V5Sn3O14 in R3m by ML-r²SCAN+U => bulk elastic modulus 181 GPa
LiGa3As2S2 in P-4m2 by ML-r2SCAN meta-GGA (remark: without LO-TO splitting) => top zone-centre optical mode 408 cm-1